Estimates only: a machine-learned model predicted what each named method would give, and no value below is a calculation or measurement. Some random noise has been added.

We consider an overlayer of rhodium(111) on magnesium fluoride (101) with 2/3 ML of B at the buried interface (remark: this method failed a lab check: a work of adhesion's change between two substrates), for which the estimated r2SCAN+rVV10 relaxed interfacial work of separation is 0.3 J m⁻².
The estimated HSE06 prediction for the binding energy (positive if they attract) (between neutral defects) of a complex of a P substitutional on O and vanadium in an interstitial position in corundum (Al$_2$O$_3$) is about 6.07 eV.
Based on estimated r2SCAN, the dopant segregation energy (positive if the dopant prefers the semiconductor interior to every interface site) for the In-on-Si substitution at the boundary between silicon(001) and a film of TiAl2 (remark: an idealized interface) is estimated at about -1.42 eV.
In the estimated HSE06 description of the scandium-gallium pair (Sc_i–Ga_Ge) in quartz-type germanium dioxide, the pairing energy for neutral defects (> 0 is attractive) is 5.27 eV.
Estimated interstitial-to-cluster binding energy for Cl at an interstitial site trapped by a vacancy with two Se on neighbouring lattice sites in diamond cubic elemental silicon (remark: all defects neutral) (estimated HSE06): 3.57 eV.
Modelling interstitial Ag paired with interstitial Zr in α-Ge with estimated HSE06, one finds that the Eb (neutral defects, > 0 is attractive) is 1.3 eV.
